Machine-learning estimates, not calculations

compound & method & remark & work of separation [J m⁻²] \\
\hline
LaZn (100)/NiB (111) stack & ML-estimated r2SCAN+rVV10 & - & 2.91 \\
Sc$_{3}$InN (111)/Hf (0001) stack & ML-estimated r2SCAN+rVV10 & - & 4.13 \\
ZrRh$_{3}$ (100)/tetragonal YSi$_{2}$ (103) stack & ML-estimated r2SCAN+rVV10 & - & 5.27 \\
C2/m CuAl(001) on Pnma CaSnO3(010) & ML-estimated r2SCAN+rVV10 & this method failed a lab check: work of separation & 2.28 \\
Pb(001) on ScN(001) (rock salt structure) & ML-estimated r2SCAN+rVV10 & this method failed its lab check & 0.57 \\
Ta$_{4}$N$_{5}$ (001)/BaSe (100) stack & ML-estimated r2SCAN+rVV10 & this method failed a lab check: work of separation & 1.04 \\
Ta (100)/CaZnF$_{4}$ (001) stack & ML-estimated r2SCAN+rVV10 & this method failed a lab check: work of separation & 1.74 \\
Pd (111) on top of scheelite-structured BaWO$_{4}$ (101) & ML-estimated r2SCAN+rVV10 & this method failed a lab check: a work of adhesion's change between two substrates & 0.66 \\
Cu$_{3}$Au (111) on top of Mg-terminated cubic perovskite-structured KMgF$_{3}$ (001) & ML-estimated r2SCAN+rVV10 & this method failed a lab check: a work of adhesion's change between two substrates & 0.51 \\
AcH$_{2}$ (111)/BiI$_{3}$ (01$\bar{1}$2) stack & ML-estimated r2SCAN+rVV10 & this method failed a lab check: work of separation & 1.49 \\
CdGeAs$_{2}$ (110)/Li$_{2}$AgSb (110) stack & ML-estimated r2SCAN+rVV10 & - & 0.91 \\
Fm-3m YPo(100) on R-3m YOF(0001) & ML-estimated r2SCAN+rVV10 & this method failed a lab check: work of separation & 0.45 \\
P4/mcc NbTe4(100) on Im-3m Na(110) & ML-estimated r2SCAN+rVV10 & - & 1.16 \\
Ti$_{2}$GaN (0001)/PrCd (111) stack & ML-estimated r2SCAN+rVV10 & - & 2.66 \\
Pbam PbZrO3(001) on I-42m Cu2HgSiTe4(001) & ML-estimated r2SCAN+rVV10 & - & 0.75 \\
Tl(0001) on Bi2O3(010) (bismite structure) & ML-estimated r2SCAN+rVV10 & this method failed a lab check: a work of adhesion's change between two substrates & 0.48 \\
WSi$_{2}$ (110)/Ni$_{3}$B (010) stack & ML-estimated r2SCAN+rVV10 & - & 4.97 \\
LaAsTe (001)/NdS$_{2}$ (100) stack & ML-estimated r2SCAN+rVV10 & - & 1.11 \\
P63/mmc Cr2AlC(0001) on Pm-3m MgAg(100) & ML-estimated r2SCAN+rVV10 & - & 2.87 \\
MgPd (111)/Li$_{2}$ZrF$_{6}$ (10$\bar{1}$0) stack & ML-estimated r2SCAN+rVV10 & this method failed a lab check: work of separation & 0.37 \\
LaPb$_{3}$ (110)/NbRuSb (110) stack & ML-estimated r2SCAN+rVV10 & this method failed a lab check: work of separation & 1.87 \\
P63/mmc Tb(0001) on R-3m RbLaS2(0001) & ML-estimated r2SCAN+rVV10 & this method failed a lab check: work of separation & 0.01 \\
MgAg (110)/SnO$_{2}$ (100) stack & ML-estimated r2SCAN+rVV10 & this method failed a lab check: work of separation & 2.22 \\
AuZn (100)/Ca$_{3}$PN (100) stack & ML-estimated r2SCAN+rVV10 & this method failed a lab check: work of separation & 1.65 \\